Estimated by a model fitted to DFT

According to estimated r²SCAN+rVV10, Nb3Al2C(110)/LaOF(100) (remark: this method failed a lab check: work of separation) has a work of separation per unit area of 1.5 J/m².